Please note that all values here are machine-learned estimates of the indicated method's results, not actual calculations or measurements. Some random noise has been added.

Q: What is the estimated r2SCAN segregation energy (energy change on moving the dopant from inside the semiconductor to its most stable interface site) for interstitial Ag at the boundary between Si(001) and a film of ScNiSi (relaxed from COD 1523283) (remark: an idealized interface)? A: about -2.2 eV.
This section concerns the K(110)/rock salt-type TiN(110) boundary decorated with S at 2/3 monolayer coverage (remark: not checked against measurements), whose interfacial work of separation (both surfaces relaxed, impurity retained by the one that binds it more strongly) in estimated r2SCAN is 1.2 J/m².
Next is a substitutional Bi atom at the plane of contact between Pt3Sn and Ge(001) (remark: an idealized interface), where estimated r2SCAN puts the interface segregation energy (referenced to the dopant inside the semiconductor, negative if the best interface site attracts it) at -1.5 eV.
The relaxed separation energy per unit area for Au(001) bonded to bixbyite-type In2O3(110) with 6.9e14 atoms/cm² of B in between (remark: not checked against measurements), according to estimated r2SCAN, is 1.0 J/m².
According to estimated HSE06, the pairwise binding energy for Se on a host lattice site adjacent to an interstitial Zn atom in germanium (remark: all defects neutral) equals 1.7 eV.
Using estimated r2SCAN, we find that the bulk-to-interface transfer energy (dopant energy at the best interface site minus that in the semiconductor) for an interface between LaSi2 and SiGe(110) containing a substitutional Be atom (remark: an idealized interface) is -0.87 eV.
For the Pd interstitial with substitutional Re as its nearest neighbour in Si (Fd-3m) (remark: all defects neutral), we find the estimated HSE06 pair binding energy to be 1.9 eV.
Next is N occupying one Ge site with one Au atom in an interstitial position as its nearest neighbour in Ge (Fd-3m), where estimated HSE06 puts the pair binding energy (neutral charge states, negative if unbound) at 1.6 eV.
According to estimated r2SCAN, the best-site segregation energy for an interstitial W atom at the junction of amorphous Sc0.6La0.4O1.5 and Si(001) (remark: an idealized interface; a learned potential made the glass) equals about -1.0 eV.
Method: estimated r2SCAN+rVV10; property: work of adhesion (energy per area to part the interface into relaxed surfaces, leaving the impurity where the energy is lower); structure: an overlayer of Ag(111) on ε-TaN-type TaN(10-11) with 13.8 atoms of B per square nanometre at the buried interface (remark: this method has passed no lab check, and failed one on pairs that react); value: 1.27 J/m2.
In estimated r2SCAN, the relaxed work of separation (impurity left on the energetically preferred surface) associated with Mg(0001) in contact with rock salt-type MgO(001) across an interface containing 3.1 atoms/nm² of Cl (remark: not checked against measurements) is 0.29 J/m².
With the estimated HSE06 functional, the binding energy (energy released when two neutral defects form a neutral pair) for a defect pair in SiGe, ordered as zinc blende (the real alloy is random) with the Na_Ge substitutional defect next to substitutional H on the Si site works out to about 2.69 eV.
If you need the binding energy (cost of moving the two defects far apart, all species neutral) for an extra Cr atom between lattice sites adjacent to an interstitial Cr atom in silicon, estimated HSE06 gives 1.1 eV.
Estimated HSE06 | Si at a site normally held by Al with a single Si atom replacing O as its nearest neighbour in rhombohedral LaAlO3 | pair binding energy (energy of the isolated neutral defects minus that of the neutral pair) | 3.29 eV
Note that the estimated HSE06 neutral complex binding energy for a single Hf interstitial next to As at a site normally held by O in crystalline InGaZnO4, with Ga and Zn ordered in rows is 2.6 eV.
When Sb(0001) in contact with tugarinovite-type WO2(111) across an interface containing a sheet density of 8.2e14 S atoms per cm² (remark: not checked against measurements) is treated with estimated r2SCAN, the work of separation (relaxed, with the impurity staying on whichever surface gives the lower energy) is 0.39 J/m2.
What does estimated HSE06 give for the binding energy of a defect pair in ZrSiO4 with an interstitial Mo atom next to Zn at an interstitial site (remark: all defects neutral)? 0.0 eV.
